Surrogate-model predictions

Task: estimate the surrogate r²SCAN+rVV10 result for a MgCu2(110)/cubic CdS(110) stack (remark: this method failed a lab check: work of separation).
Answer: work of separation 1.5 J m⁻²